Surrogate-model predictions

Task: estimate the ML-estimated DFT-HSE06 result for a pair made of a hafnium atom occupying a magnesium lattice site and a nitrogen atom occupying an oxygen lattice site in cubic magnesium oxide (MgO) (Fm-3m).
Answer: pair binding energy (Hf_Mg^{••} + N_O′ -> (Hf_Mg-N_O)^{•}, > 0 is attractive) 1.79 eV

Task: estimate the estimated DFT-HSE06 result for a pair made of a nitrogen atom occupying an oxygen lattice site and the copper vacancy in cuprite (cuprous oxide).
Answer: pair binding energy (N_O^{•} + V_Cu^{×} -> (N_O-V_Cu)^{•}, > 0 is attractive) 1.54 eV

Q: What does ML-estimated DFT-r2SCAN give for V_Al-mediated Mo_Al diffusion in zincblende aluminum arsenide (2- charge state)?
A: The migration barrier is 2.33 eV.

Task: estimate the ML-DFT-HSE06 result for a pair made of a boron atom occupying a tin lattice site and a titanium atom occupying a tin lattice site in rutile tin dioxide.
Answer: pair binding energy (B_Sn^{×} + Ti_Sn^{×} -> (B_Sn-Ti_Sn)^{×}, > 0 is attractive) 0.41 eV

Task: estimate the ML-estimated DFT-HSE06 result for a pair made of chlorine at an interstitial site and cobalt at an interstitial site in diamond cubic silicon.
Answer: pair binding energy (Cl_i^{×} + Co_i^{×} -> (Cl_i-Co_i)^{×}, > 0 is attractive) 0.93 eV

Task: estimate the ML-DFT-HSE06 result for a pair made of an iron atom occupying a silicon lattice site and a hafnium atom occupying a silicon lattice site in alpha-quartz silica.
Answer: pair binding energy (Fe_Si′ + Hf_Si^{×} -> (Fe_Si-Hf_Si)′, > 0 is attractive) -0.01 eV

Q: What does ML-estimated DFT-r2SCAN give for bromine hopping between interstitial positions in hexagonal lanthanum oxide (1+ charge state)?
A: The migration barrier is 1.14 eV.

Q: What does surrogate DFT-HSE06 give for manganese hopping between interstitial positions in wurtzite zinc oxide (1+ charge state)?
A: The migration barrier is 0.74 eV.

Task: estimate the estimated DFT-HSE06 result for selenium hopping between interstitial positions in bixbyite indium oxide (neutral charge state).
Answer: migration barrier 1.24 eV

Q: What does ML-DFT-HSE06 give for a pair made of a tellurium atom occupying an oxygen lattice site and carbon at an interstitial site in ferroelectric orthorhombic hafnium oxide (remark: shallow levels aren't counted)?
A: The E(-2/-4) - E_VBM is 5.79 eV.

Q: What does ML-predicted DFT-HSE06 give for a pair made of a germanium atom occupying a boron lattice site and a zirconium atom occupying a boron lattice site in h-boron nitride (remark: shallow levels aren't counted)?
A: The E(-1/-2) - E_VBM is 5.14 eV.

Task: estimate the estimated DFT-HSE06 result for a pair made of an arsenic atom occupying a cerium lattice site and a germanium atom occupying a cerium lattice site in fluorite ceria.
Answer: pair binding energy (As_Ce^{••} + Ge_Ce^{•} -> (As_Ce-Ge_Ce)^{•••}, > 0 is attractive) 0.36 eV

Task: estimate the ML-DFT-HSE06 result for a pair made of a sulfur atom occupying an oxygen lattice site and nickel at an interstitial site in rutile germanium dioxide (P42/mnm) (remark: shallow levels aren't counted).
Answer: E(+2/+1) - E_VBM 1.96 eV

Task: estimate the estimated DFT-HSE06 result for a pair made of a silicon atom occupying an aluminum lattice site and carbon at an interstitial site in wurtzite aluminum nitride.
Answer: pair binding energy (Si_Al^{•} + C_i′′ -> (Si_Al-C_i)′, > 0 is attractive) 1.85 eV

Task: estimate the ML-DFT-HSE06 result for a pair made of a scandium atom occupying a hafnium lattice site and an yttrium atom occupying a zirconium lattice site in monoclinic HZO (HfZrO4) (Pc) (long-range-ordered alloy) (remark: shallow levels aren't counted).
Answer: E(+1/0) - E_VBM 0.55 eV

Task: estimate the ML-estimated DFT-HSE06 result for a pair made of a chlorine atom occupying an arsenic lattice site and the arsenic vacancy in zincblende gallium arsenide.
Answer: pair binding energy (Fermi level in the middle of the gap, > 0 is attractive) 0.93 eV

Task: estimate the estimated DFT-r2SCAN result for V_Al-mediated Na_Al diffusion in θ-alumina (5- charge state).
Answer: migration barrier 2.69 eV

Q: What does estimated DFT-r2SCAN give for V_Ta-mediated K_Ta diffusion in WC-type tantalum nitride?
A: The migration barrier is 3.99 eV.

Task: estimate the surrogate DFT-HSE06 result for a pair made of a carbon antisite on the silicon site and copper at an interstitial site in 4H-silicon carbide (remark: shallow levels aren't counted).
Answer: acceptor ionization energy (0/-1) 2.71 eV

Task: estimate the ML-estimated DFT-HSE06 result for a pair made of a carbon atom occupying an arsenic lattice site and lithium at an interstitial site in cubic boron arsenide (F-43m).
Answer: pair binding energy (Fermi level at the valence band maximum, > 0 is attractive) 0.73 eV

Q: What does ML-estimated DFT-HSE06 give for Fe on Ga's site next to W on Ga's site in β-Ga2O3 (C2/m)?
A: The pair binding energy (neutral pair from neutral constituents, > 0 is attractive) is 0.25 eV.

Task: estimate the ML-estimated DFT-HSE06 result for a pair made of a hafnium atom occupying a zinc lattice site and a tungsten atom occupying an indium lattice site in monoclinic IGZO (InGaZnO4) (P2/m) (long-range-ordered alloy).
Answer: pair binding energy (Hf_Zn^{••} + W_In^{•} + e⁻ -> (Hf_Zn-W_In)^{••}, > 0 is attractive) -0.29 eV

Task: estimate the estimated DFT-HSE06 result for Se on N's site next to a vacancy of N in wurtzite GaN (P63mc) (remark: shallow levels aren't counted).
Answer: donor ionization energy (+1/0) 0.65 eV

Task: estimate the estimated DFT-HSE06 result for F on C's site next to a vacancy of C in C (Fd-3m) (remark: shallow levels aren't counted).
Answer: acceptor ionization energy (0/-1) 3.25 eV

Q: What does ML-estimated DFT-r2SCAN give for palladium hopping between interstitial positions in wurtzite beryllium oxide (neutral charge state)?
A: The migration barrier is 0.66 eV.

Q: What does ML-estimated DFT-r2SCAN give for V_O-mediated Cl_O diffusion in zircon-type ZrSiO4 (1+ charge state)?
A: The migration barrier is 4.14 eV.

Task: estimate the surrogate DFT-HSE06 result for a pair made of a zinc atom occupying an aluminum lattice site and the oxygen vacancy in rhombohedral lanthanum aluminate (R-3c) (remark: shallow levels aren't counted).
Answer: E(+2/+1) - E_VBM 0.4 eV

Task: estimate the ML-predicted DFT-HSE06 result for a pair made of a lutetium atom occupying a gallium lattice site and the indium vacancy in CuAu-I ordered InGaAs2 (P-4m2) (long-range-ordered alloy) (remark: shallow levels aren't counted).
Answer: E(-1/-2) - E_VBM 0.53 eV

Task: estimate the surrogate DFT-r2SCAN result for silver hopping between interstitial positions in diamond-cubic germanium (neutral charge state).
Answer: migration barrier 0.28 eV

Task: estimate the surrogate DFT-HSE06 result for C on O's site next to a vacancy of O in anatase TiO2 (I41/amd).
Answer: pair binding energy (Fermi level at the conduction band minimum, > 0 is attractive) 0.57 eV

Task: estimate the ML-DFT-HSE06 result for a pair made of a magnesium atom occupying a zirconium lattice site and a tin atom occupying a zirconium lattice site in baddeleyite (zirconia).
Answer: pair binding energy (Mg_Zr^{•} + Sn_Zr^{×} -> (Mg_Zr-Sn_Zr)^{•}, > 0 is attractive) 0.33 eV

Q: What does surrogate DFT-r2SCAN give for V_Ru-mediated Se_Ru diffusion in hcp ruthenium?
A: The migration barrier is 2.08 eV.